# Machine-learning estimates for possibly hypothetical materials (not first-principles results)

Formula & Symmetry & Functional & CBM effective mass [m0] \\
\hline
monoclinic AsCl8FrH2Rb2 & P21, monoclinic & ML-r2SCAN+rVV10 & 2.27 \\
Rb2W2O5(SeO3)2 & Pnma & ML-r2SCAN meta-GGA & 3.8 \\
Zn2Be3Si5N10 & I-4 & ML-HSE06 with spin-orbit coupling where it matters, over all directions & 0.46 \\
triclinic B2BaSe6Si & P1, triclinic & ML-r2SCAN meta-GGA & 0.79 \\
monoclinic C14H16I6O4 & P21, monoclinic & ML-r2SCAN+rVV10 & 4.8 \\
monoclinic CN2Sn & Cm, monoclinic & ML-r2SCAN+rVV10 & 0.50 \\
trigonal C4H6KN3O3Se & P31m, trigonal & ML-r2SCAN+rVV10 & 2.13 \\
NaIn(SeO3)2 & C2/c & ML-r2SCAN meta-GGA & 1.27 \\